Surrogate-model predictions for possibly hypothetical materials (not calculations):

an YNi3/AlN(0001) Schottky junction was studied in ML-r2SCAN with HSE06 band edges (remark: this method failed a lab check), where its Schottky barrier Φ_n equals 2.9 eV.
an YGe/GaN(0001) Schottky junction was studied in ML-r2SCAN with HSE06 band edges (remark: this method failed a lab check), where its Schottky barrier Φ_n equals 0.9 eV.
Within ML-r2SCAN with HSE06 band edges, Ti3AlC2 on Si(001), with segregated Cl (remark: this method failed a lab check) is found to have a Schottky barrier Φ_n of 0.4 eV.
Within ML-r2SCAN with HSE06 band edges, a ZrNi2Ga/BAs(001) Schottky junction (remark: this method failed a lab check) is found to have a Schottky barrier Φ_n of 1.3 eV.
a VH2/AlGaN2(0001) Schottky junction was studied in ML-r2SCAN with HSE06 band edges (remark: this method failed a lab check), where its Schottky barrier Φ_n equals 1.5 eV.
a Nb4N5/AlSb(001) Schottky junction was studied in ML-r2SCAN with HSE06 band edges (remark: this method failed a lab check), where its Schottky barrier Φ_n equals 1.1 eV.
Within ML-r2SCAN with HSE06 band edges, an YH2/6H-SiC(0001) Schottky junction (remark: this method failed a lab check) is found to have a Schottky barrier Φ_n of 0.7 eV.
Within ML-r2SCAN with HSE06 band edges, a CoSi/AlN(000-1) Schottky junction (remark: this method failed a lab check) is found to have a Schottky barrier Φ_n of 1.8 eV.
a V2C/InGaP2(001) Schottky junction was studied in ML-r2SCAN with HSE06 band edges (remark: this method failed a lab check), where its Schottky barrier Φ_n equals 0.8 eV.
Within ML-r2SCAN with HSE06 band edges, a Ti3Pd5/6H-SiC(000-1) Schottky junction (remark: this method failed a lab check) is found to have a Schottky barrier Φ_n of 1.2 eV.
ZrNi on BP(110) was studied in ML-r2SCAN with HSE06 band edges (remark: this method failed a lab check), where its Schottky barrier Φ_n equals 1.3 eV.
a Ti3Ga/InAs(110) Schottky junction was studied in ML-r2SCAN with HSE06 band edges (remark: this method failed a lab check), where its Schottky barrier Φ_n equals -0.5 eV.